Compound; Symmetry; Method; Remark; Result
Pt8In2P (100) surface; P4/mmm, no. 123; ML-r²SCAN; -; electron work function 4.85 eV
TmCu2Ag; P4/nmm; ML-r²SCAN; -; bulk modulus B_0 99 GPa
Al2CdSiNi2Pd; Fmmm, no. 69; ML-r²SCAN; -; bulk modulus B_0 136 GPa
fcc Au (111)/tetragonal BaO2 (001) stack; -; ML-r2SCAN+rVV10; this method failed a lab check; interfacial work of separation 0.63 J/m^2
In0.5625Al0.4375As0.875Sb0.125/InxGa1−xSb (x = 0.25) heterojunction grown on InAs(110); -; ML-HSE06+SOC; this method failed a lab check; conduction band offset of the second layer with respect to the first layer 0.48 eV
ZnxCd1−xSe (x = 0.5625)/Hg0.1875Cd0.6875Mg0.125S0.875Se0.125 heterojunction grown on GaP(001); -; ML-HSE06+SOC; this method failed a lab check; valence band offset of the first layer with respect to the second layer 0.51 eV
AlxGa1−xSb (x = 0.5625)/InAs1−xPx (x = 0.625) heterojunction grown on GaSb(001); -; ML-HSE06+SOC; this method failed a lab check; valence band offset of the first layer with respect to the second layer 0.49 eV
ZnTeS2; R-3; ML-HSE06; -; predicted electronic band gap 1.50 eV